compound, space group, functional, remark, result
Y5Sc9Zn13Ni16, P4/mmm, ML-DFT (r2SCAN), -, plasma energy 2.98 eV
TlSrF5, C2/c, ML-DFT (r2SCAN), -, heat of formation -3.00 eV/atom
Zr2Nb2CoNi7B8, P4/mmm, ML-DFT (r2SCAN), -, shear modulus of elasticity 156 GPa
Mg2AgSbO6, P1, ML-DFT (r2SCAN), -, CBM effective mass 3.8 m_e
"β-AlGaO3/β-Ga2O3 heterojunction, (010) orientation, at the in-plane lattice constant of β-AlIn0.5Ga0.5O3", -, an ML model of a dielectric-dependent hybrid + SOC, this method failed a lab check, conduction band offset of β-Ga2O3 with respect to β-AlGaO3 -1.04 eV
amorphous AlTaOx (Al:Ta = 58:42), -, ML-hybrid DFT (HSE06), a learned potential made the glass, predicted bandgap with tail states 4.93 eV
Cs3Pa2CdBr6N3, P-1, ML-hybrid DFT (HSE06), -, predicted energy band gap 3.36 eV
Al2O3(0001) (R-3c) with a RbSmO2(0001) (R-3m) overlayer, -, ML-r2SCAN+rVV10 with HSE06 band edges, 4f levels left out, valence band offset of RbSmO2 with respect to Al2O3 2.47 eV
TaP(001) (I4_1md)/Sr3Ti2O7(001) (I4/mmm), -, ML-r2SCAN+rVV10 with HSE06 band edges, this method failed a lab check, Ec − EF at the interface -0.04 eV
Th5Tc3, P6_3/mcm, ML-DFT (PBEsol), -, predicted energy band gap 0.00 eV
(041) La3MgCo2Ge3Au2 surface, Cmcm, ML-DFT (r2SCAN), -, specific surface energy 1.04 J/m2
Be(0001) on a BeAl2O4(100) substrate, -, ML-r2SCAN+rVV10 with HSE06 band edges, -, Ec − EF at the interface 4.92 eV
SiC(110) (F-43m) with an AlInAs2(100) (P-4m2) [zincblende (110)] overlayer, -, ML-r2SCAN+rVV10 with HSE06 band edges, -, valence band offset of AlInAs2 with respect to SiC 0.95 eV
ScAlTiO5, P-1, ML-DD-RSH-CAM, -, predicted energy band gap 6.16 eV
MgNi3, Pm-3m, ML-DFT (r2SCAN), -, heat of formation 0.00 eV/atom
AlGaN2(100) (Pmc2_1) [wurtzite (11-20)] with a Ca2Ge(011) (Pnma) overlayer, -, ML-r2SCAN+rVV10 with HSE06 band edges, -, valence band offset of Ca2Ge with respect to AlGaN2 2.57 eV